Ba2GaNbO6 (#1) by ML-HSE06 hybrid DFT -> electronic permittivity 4.3
PbLu2F8 (#12) by ML-HSE06 hybrid DFT -> electronic permittivity 2.7
neodymium orthoferrite (#185) by ML-HSE06, on the structure from r²SCAN -> electronic permittivity in HSE06 4.6
Ra2SrNiO4 (P-1) by ML-HSE06, on the structure from r²SCAN+U -> electronic permittivity 3.9
BeAl2As2Te (P3m1) by ML-r²SCAN and r²SCAN+rVV10 -> electronic permittivity 8.0
Rb9Cr4H3F24 (#140) by ML-HSE06 hybrid DFT -> electronic permittivity 2.0
Gd5O4(SeO3)2Cl3 (C2/m) by ML-HSE06 hybrid DFT -> electronic permittivity 3.6
KTa3O8 (#11) by ML-r2SCAN meta-GGA -> electronic permittivity by r2SCAN 3.9